- CrMn7Co8S16 in P2, #3: ML-r²SCAN shear modulus 23.4 GPa